ML-r²SCAN gives a (410)-oriented orthorhombic Ca₂NiFeO₃S surface [Pnma] an ESS − EV (filled surface states) of 0.305 eV.